# Machine-learning estimates for possibly hypothetical materials (not calculations)

ML-HSE06 + SOC run on In₀.₅Ga₀.₅As₀.₂₅P₀.₇₅/GaAs heterostructure on a (110) Si₀.₅Ge₀.₅ substrate (remark: this method failed a lab check) finished: barrier height for electrons going from In₀.₅Ga₀.₅As₀.₂₅P₀.₇₅ to GaAs = 0.03 eV